Estimated by a model fitted to DFT

Fe₄N(110) (Pm-3m) on top of Sc₂Se₃(001) (Fddd) was studied in surrogate r2SCAN+rVV10 (remark: this method failed a lab check: work of separation), where its work of separation per unit area equals 1.66 J/m2.
Fm-3m PtIn2(110) on P-3m1 SnS2(0001) was studied in surrogate r2SCAN+rVV10 (remark: this method failed a lab check: work of separation), where its work of separation per unit area equals 0.63 J/m2.
Within surrogate r2SCAN+rVV10, Zr₃AlN(010) (Cmcm) on top of GaP(110) (F-43m) (remark: this method failed a lab check: work of separation) is found to have a work of separation per unit area of 3.14 J/m2.
LaZn₅(0001) (P6/mmm) on top of Mo₂C(010) (Pbcn) was studied in surrogate r2SCAN+rVV10, where its work of separation per unit area equals 3.38 J/m2.
Within surrogate r2SCAN+rVV10, LaRh₂(111) (Fd-3m) on top of LaNi₂(111) (Fd-3m) is found to have a work of separation per unit area of 3.18 J/m2.
Within surrogate r2SCAN+rVV10, P63/mmc Cr2AlC(0001) on Im-3m Mo(111) is found to have a work of separation per unit area of 4.62 J/m2.
Within surrogate r2SCAN+rVV10, P4/mcc NbTe4(100) on Pmn21 Ag3PS4(100) (remark: this method failed a lab check: work of separation) is found to have a work of separation per unit area of 0.53 J/m2.
Within surrogate r2SCAN+rVV10, PaIr₃(100) (Pm-3m) on top of CuAlO₂(01-12) (R-3m) (remark: this method failed a lab check: work of separation) is found to have a work of separation per unit area of 1.62 J/m2.
I4/mmm NbGa3(001) on R-3m RbTbSe2(10-14) was studied in surrogate r2SCAN+rVV10 (remark: this method failed a lab check: work of separation), where its work of separation per unit area equals 0.78 J/m2.
Pt₃Si(11-1) (C2/m) on top of ScSb(100) (Fm-3m) was studied in surrogate r2SCAN+rVV10, where its work of separation per unit area equals 2.36 J/m2.
Within surrogate r2SCAN+rVV10, CoPt(001) (P4/mmm) on top of Cu₂SiSe₃(010) (Cc) (remark: this method failed a lab check: work of separation) is found to have a work of separation per unit area of 2.75 J/m2.
VN(110) (rock salt structure) covered by Mg(0001) was studied in surrogate r2SCAN+rVV10 (remark: this method has passed no lab check, and failed one on pairs that react), where its interface separation energy equals 2.43 J/m2.
Pm-3m SmRh(111) on P-31c Ti6O(0001) was studied in surrogate r2SCAN+rVV10, where its work of separation per unit area equals 4.05 J/m2.
Within surrogate r2SCAN+rVV10, WN(0001) (P-6m2) on top of Ni₂In₃(10-10) (P-3m1) is found to have a work of separation per unit area of 3.9 J/m2.
RuAl(110) (Pm-3m) on top of MgMoN₂(10-10) (P6₃/mmc) was studied in surrogate r2SCAN+rVV10 (remark: this method failed a lab check: work of separation), where its work of separation per unit area equals 2.17 J/m2.
Within surrogate r2SCAN+rVV10, PdAs₂(110) (Pa-3) on top of W(110) (Im-3m) is found to have a work of separation per unit area of 3.35 J/m2.
Ag₂MoO₄(111) (Fd-3m) on top of Ca₃SiO(110) (Pnma) was studied in surrogate r2SCAN+rVV10, where its work of separation per unit area equals 1.67 J/m2.
Pt(111) (Fm-3m) on top of CrB(021) (Cmcm) was studied in surrogate r2SCAN+rVV10, where its work of separation per unit area equals 5.49 J/m2.
I4/mmm Hf3Te2(001) on P63/mmc MnAs(10-11) was studied in surrogate r2SCAN+rVV10, where its work of separation per unit area equals 0.57 J/m2.
Within surrogate r2SCAN+rVV10, Ta₂GaC(0001) (P6₃/mmc) on top of K₂Pt(110) (Fm-3m) (remark: this method failed a lab check: work of separation) is found to have a work of separation per unit area of 1.99 J/m2.
BeO(11-20) (P6₃mc) on top of RbSmSe₂(10-14) (R-3m) was studied in surrogate r2SCAN+rVV10, where its work of separation per unit area equals 0.43 J/m2.
Within surrogate r2SCAN+rVV10, C2/m Pt3Si(10-1) on P4/nmm SnO(001) (remark: this method failed a lab check: work of separation) is found to have a work of separation per unit area of 1.29 J/m2.
Mo(110) (Im-3m) on top of CuSe₂(001) (Pnnm) was studied in surrogate r2SCAN+rVV10, where its work of separation per unit area equals 3.57 J/m2.
Within surrogate r2SCAN+rVV10, I-42d AgAlTe2(110) on R-3c IrF3(10-14) is found to have a work of separation per unit area of 2.08 J/m2.
P6/mmm TaB2(10-12) on Fm-3m TiN(100) was studied in surrogate r2SCAN+rVV10, where its work of separation per unit area equals 3.25 J/m2.
LaH₂(111) (Fm-3m) on top of YPt₃(100) (Pm-3m) was studied in surrogate r2SCAN+rVV10, where its work of separation per unit area equals 3.46 J/m2.
Cr₃C(011) (Pnma) on top of Rh(110) (Fm-3m) was studied in surrogate r2SCAN+rVV10, where its work of separation per unit area equals 5.45 J/m2.
Within surrogate r2SCAN+rVV10, Li₂O(111) (antifluorite structure) covered by Ir(111) (remark: this method failed a lab check: a work of adhesion's change between two substrates) is found to have an interface separation energy of 0.83 J/m2.
Fm-3m Mg2Sn(111) on Fm-3m GeTe(111) was studied in surrogate r2SCAN+rVV10, where its work of separation per unit area equals 0.71 J/m2.
Within surrogate r2SCAN+rVV10, B-terminated Mo₂B(001) (CuAl2 structure) covered by Fe(110) (remark: this method has passed no lab check, and failed one on pairs that react) is found to have an interface separation energy of 4.69 J/m2.
Within surrogate r2SCAN+rVV10, P63/mmc Zn(0001) on Fm-3m Pt(110) is found to have a work of separation per unit area of 4.14 J/m2.
Ti₂O(0001) (P-3m1) on top of Ti₃AlC₂(0001) (P6₃/mmc) was studied in surrogate r2SCAN+rVV10, where its work of separation per unit area equals 4.42 J/m2.